Estimates, from a fitted model

# ML-estimated bulk modulus [GPa]; ML-estimated formation enthalpy [eV/atom]; ML-estimated characteristic Debye temperature [K]; ML-estimated volume per atom [Å³]
As₄Re₃: 170, -0.15, 348, 16.43
Ba₀.₄Sr₀.₆: 11, -0.05, 128, 57.8
Ga16Ni57Pt27: 200, -0.30, 322, 12.58
AsBiF₈: 24, -2.26, 212, 14.88
DyMo₆P₈ (R3̄, #148): 180, -0.72, 486, 15.49
SmTa5Mn3O17: 170, -2.98, 422, 12.07
Ta₀.₁₅Cr₂.₈₅Ge: 150, -0.16, 531, 12.62
HoB6: 170, -0.44, 614, 9.71
ScFeS₂.₄₁O₀.₅₉: 73, -1.59, 333, 18.11
Nb₇O₂₄Sr₅Tb: 120, -3.19, 444, 13.47
Sb₂S₀.₀₉Te₂.₉₁: 35, -0.12, 164, 31.8
O₁₀OsTb₃: 100, -2.57, 325, 13.42
CNi₂P₂Y (I4/mmm, #139): 160, -0.77, 455, 13.19
O₇Sr₂YZn₃: 110, -2.65, 411, 13.80
YSi4Mo4: 180, -0.55, 521, 15.69
B₃Se₄: 17, -0.22, 206, 21.3
Ba3Al2Ge3O12: 90, -2.87, 416, 14.82
Cs₄S₉Sb₉: 17, -0.63, 156, 32.6
Bi9P2IO18: 60, -1.57, 237, 15.89
GdOS: 100, -2.85, 334, 17.59
CaNaB5O9: 50, -2.78, 514, 10.92
Fe(SbSe2)2: 32, -0.30, 176, 24.8
La2Se2O (P-3m1): 72, -2.88, 244, 24.5
BGeRu₂Tb: 170, -0.66, 339, 15.29